Surrogate-model predictions

crystal, space group, system, theory, result
TiN, -, "Cd_Ti–V_Ti complex, rock-salt", ML-estimated r2SCAN, migration energy 3.25 eV
bixbyite Y2O3, -, 0 state of S(O) diffusing via V(O), ML-predicted HSE06, migration barrier 2.52 eV
HfO2, P21/c, "N migration by the interstitial mechanism, monoclinic, charge +3", ML-HSE06, activation energy for migration 1.93 eV
Si, Fd-3m, "migration of interstitial Cl, diamond-cubic, charge -1", ML-estimated r2SCAN, hopping barrier for long-range diffusion 1.14 eV
HfSiO4, I41/amd, "interstitial Ag diffusion, zircon-type, charge +2", ML-estimated r2SCAN, diffusion barrier 0.27 eV
ZnTe, F-43m, "S hopping via vacancies, zinc-blende, on Te's site, paired with a vacancy of Te, charge +2", estimated r2SCAN, migration barrier 1.41 eV
litharge-type SnO, -, interstitial Br atom in charge state +1, ML-predicted r2SCAN, migration barrier 0.5 eV
ZrO2, P42/nmc, "interstitial C diffusion, tetragonal, charge +4", ML-estimated r2SCAN, migration enthalpy 1.33 eV
Si2N2O, Cmc21, "Ru migration by the interstitial mechanism, orthorhombic, charge +2", ML-HSE06, migration barrier 0.88 eV
4H-SiC, -, +2 state of vacancy-mediated W_Si (V_Si partner), ML-r2SCAN, energy barrier for diffusion (excluding formation) 5.26 eV
TiSi2, Fddd, "O migration by the vacancy mechanism, C54, on Si's site, paired with a vacancy of Si", estimated r2SCAN, migration barrier 1.06 eV
rutile GeO2, -, Al_int^+1, estimated r2SCAN, kinetic barrier to long-range diffusion 1.82 eV